Estimates, from a fitted model

Columns: ML-estimated heat of formation [eV per atom]; ML-estimated volume per atom [Å³]; ML-estimated thermal conductivity κ [W/(m K)]; ML-estimated thermal expansion coefficient [10⁻⁶/K]
Pd2Rh [Fm-3m, no. 225]: 0.04 14.41 90 11
Mg0.9Cd0.1F2: -3.7 11.11 6.8 11
CaGe2F6: -2.9 15.87 1.3 23
CuI2: -0.23 32.1 1.5 23
Ca2Pt7: -0.61 17.01 27 10
Mg3CdGa6TeSe12: -0.9 25.7 1.8 8
AgPb3: 0.03 26.6 23 26
Sb2Al: -0.16 26.9 6.9 11
Si0.7Sb0.3Ag [P63/mmc]: 0.08 19.18 17 16
Cu3InS3: -0.47 17.97 0.9 13
V3O4: -2.5 9.88 6.7 13
Lu2.96Zr0.04Fe5O12: -2.6 11.63 5.3 7.9
ordered Rb0.4K0.4Na0.2I0.2Cl0.8: -2.1 33.9 1.1 39
LiMn2O2 [Pnma, no. 62]: -1.9 10.63 4.7 16
Rb2NaCeCl6: -2.4 31.6 0.8 26
BSe3: -0.21 23.0 3.2 21